Machine-learning estimates, not calculations

Formula, Method, Remark, Work of separation [J/m2]
NbP (001)/Sn (100), estimated r2SCAN+rVV10, -, 3.01
TiAlN2 (001) [rock salt (100)]/Co2FeAl (100), estimated r2SCAN+rVV10, -, 5.07
ScB12 (110)/HfB12 (110), estimated r2SCAN+rVV10, -, 6.5
Pmc21 AlInN2(010) [wurtzite (10-10)] on Cmc21 SrBi2Ta2O9(110), estimated r2SCAN+rVV10, -, 1.48
Co2AlSi2 (01-11)/FePt (001), estimated r2SCAN+rVV10, -, 4.65
V3Ge (111)/RbLuO2 (0001), estimated r2SCAN+rVV10, this method failed a lab check: work of separation, 0.42
Ca(001) on RuB2(210) (ruthenium diboride structure), estimated r2SCAN+rVV10, "this method has passed no lab check, and failed one on pairs that react", 2.48
Ga (111)/Ni3Sn4 (001), estimated r2SCAN+rVV10, -, 1.71
TaMoN (001)/WSi2 (001), estimated r2SCAN+rVV10, -, 3.55
CuZn (110) on Ta2C (01−11) (anti-CdI2 structure), estimated r2SCAN+rVV10, "this method has passed no lab check, and failed one on pairs that react", 3.05
V3B4 (110)/FePd (001), estimated r2SCAN+rVV10, -, 5.32
TmTl (100)/Ca3Ti2O7 (100), estimated r2SCAN+rVV10, this method failed a lab check: work of separation, 2.22
Ag3AsS4 (010)/LaNbO4 (22-1), estimated r2SCAN+rVV10, -, 0.74
SiGe (110)/BiFeO3 (11-20), estimated r2SCAN+rVV10, -, 2.41
Rh2O3 (100)/Si3Ge (112) [diamond structure (110)], estimated r2SCAN+rVV10, -, 2.94
Ru (10-10)/LiCoO2 (10-14), estimated r2SCAN+rVV10, this method failed a lab check: work of separation, 2.71